Surrogate-model predictions

With surrogate r²SCAN, we obtain for vacancy-mediated niobium diffusion on the silicon sublattice in 4H-SiC (doubly negative) a migration barrier of 3.49 eV.